Estimated by a model fitted to DFT

Task: estimate the ML-predicted r2SCAN+rVV10 result for NbAs(001) on a LaMg$_{2}$(100) substrate.
Answer: work of separation (WoS) 2.87 J m⁻²

Task: estimate the ML-predicted r2SCAN+rVV10 result for Ir$_{2}$Si(100) on a SrPd$_{5}$(0001) substrate.
Answer: work of separation (WoS) 3.74 J m⁻²